Estimates, from a fitted model

ML-estimated Debye temperature [kelvins]:
Zr₂SiC: 531
AlIn₂Ni₉: 359
O2.66Pd5P1.96As0.04: 226
TmNi₄B₄: 520
HoTi₂S: 327
MgMn: 360
Sr₁.₁₉Tb₀.₈₁MnO₄: 452
Al1.39Co0.61: 598
Ca2MoO4: 488
Hf₀.₈Mo₁.₂P: 418
ZrRbAgTe3: 145
Ni₆Cr₆C (Fd3̄m): 498